| Crystal | Functional | Remark | Formation energy E_f [eV per atom] |
|---|---|---|---|
| amorphous Si23Ge8Te69 | ML-r2SCAN+D3 | a learned potential made the glass | 0.04 |
| amorphous As23Ti20Se51S6 | ML-r2SCAN+D3 | a learned potential made the glass | -0.48 |
| amorphous Si84Hf8Y8 oxide | ML-r2SCAN | a learned potential made the glass | -3.00 |
| glassy SiScTiON (26.9 at.% Si, 5.9 at.% Sc, 4.1 at.% Ti, 48 at.% O and 15.2 at.% N) | ML-r2SCAN | a learned potential made the glass | -2.54 |
| glassy Ge–As–Sb–Se–S (14 at.% Ge, 18 at.% As, 14 at.% Sb, 11 at.% Se and 43 at.% S) | ML-r2SCAN+D3 | a learned potential made the glass | -0.15 |
| glassy silicon tantalum titanium oxide (Ta/(Si+Ta+Ti) = 0.21, Ti/(Si+Ta+Ti) = 0.07) | ML-r2SCAN | a learned potential made the glass | -2.94 |
| glassy Ge–Te–S (39 at.% Ge, 13 at.% Te and 48 at.% S) | ML-r2SCAN+D3 | a learned potential made the glass | -0.18 |
| amorphous Ge46S14Si11Te29 | ML-r2SCAN+D3 | a learned potential made the glass | 0.01 |